- BaTaF₇ in Pa-3, No. 205, S atom occupying a F lattice site: ML-r²SCAN with HSE06 band edges (remark: further charges may be stable) transition level above valence band (+1/0) 3.8 eV
- Mg₃Mn₂Zn₁₄Se₁₅S₄ in I-4m2, No. 119, neutral Se-site vacancy, Se-rich: ML-r²SCAN+rVV10 formation energy 4.0 eV
- Zn₂CdTeO₆ in P2₁/c, No. 14: ML-r2SCAN bulk modulus 145 GPa
- Nd₂O₂Te(101) (I4/mmm)/Li₂PdO₂(011) (Immm): ML-r²SCAN+rVV10 (remark: this method failed a lab check) work of separation 1.2 J/m²
- β-Ga₁.₂₅Al₀.₇₅O₃/β-Al₁.₅In₀.₂₅Ga₀.₂₅O₃ heterojunction, (010) orientation, at the in-plane lattice constant of β-AlGaO₃: an ML model of a dielectric-dependent hybrid + SOC (remark: this method failed a lab check) electron barrier from the first layer into the second 0.1 eV
- Pnma Sb2Se3(100) on P63/mmc WSe2(0001): ML-r²SCAN+rVV10 with HSE06 band edges valence offset (film less substrate) -0.4 eV
- NaLiNb₂O₄ in P-3m1, No. 164, at 300 K: ML-r2SCAN isotopically pure lattice thermal conductivity 22 W/(m K)
- NiTiTe₄ in P4/nbm, No. 125: ML-r²SCAN+rVV10 estimated band gap 0.0 eV
- Co in the Ti matrix (T = 650 K): ML-r2SCAN free energy of segregation to grain boundaries -0.7 eV
- KRhZnH₆(10-12) surface in P312, No. 149: ML-r²SCAN+rVV10 ionization energy 5.1 eV
- Ga₀.₅In₀.₅As/Ga₀.₃₁₂₅Al₀.₆₈₇₅As heterojunction, (001) orientation, at the in-plane lattice constant of InP: ML-HSE06 + SOC (remark: this method failed a lab check) hole barrier from the first layer into the second 0.2 eV
- P-3m1 SiTe2(0001) on F-43m GaP(100): ML-r²SCAN+rVV10 with HSE06 band edges (remark: this method failed a lab check) electron barrier 1.8 eV
- amorphous SiBGeSrOx (Si:B:Ge:Sr = 57:25:11:7): ML-r2SCAN (remark: a learned potential made the glass) static dielectric constant 4.7
- amorphous TeAlMgOx (Te:Al:Mg = 41:34:25): ML-r²SCAN with HSE06's shift (remark: a learned potential made the glass; this method failed a lab check) estimated Tauc gap 4.0 eV
- K₆MnNi₂ in P-62m, No. 189: ML-r2SCAN bulk modulus 11 GPa
- RuAl(110)/1L PtSe₂: ML-r²SCAN+rVV10 unrelaxed work of separation 1.8 J/m²
- Li2CuSn3O8 in P4332, neutral O vacancy, O-rich: ML-r2SCAN formation energy 3.8 eV
- CeZr₂(311) surface in Fd-3m, No. 227: an ML model of the study of adsorption in HSE06 (starting from r²SCAN+rVV10's structures) adsorption energy of CO by HSE06 -3.5 eV
- GaVO₄(01-1) surface in P-1, No. 2: ML-r2SCAN ionization energy 7.6 eV
- C₆H₉KO₈ in P2₁, No. 4: ML-r2SCAN mean electron effective mass 8 m_e
- Cu(001) in contact with antifluorite-type Na₂O(110): ML-r²SCAN+rVV10 with HSE06 band edges electron barrier 0.8 eV
- GaSb/Al₀.₅In₀.₅As heterojunction, (001) orientation, at the in-plane lattice constant of In₀.₅Ga₀.₅Sb: ML-HSE06 + SOC (remark: this method failed a lab check) hole barrier from the first layer into the second 0.6 eV
- Na₂Zr(OH)₆ in P-3, No. 147: ML-r2SCAN mean electron effective mass 2.6 m_e
- ScHgSb₂(021) surface in Cmcm, No. 63: ML-r2SCAN work function 4.4 eV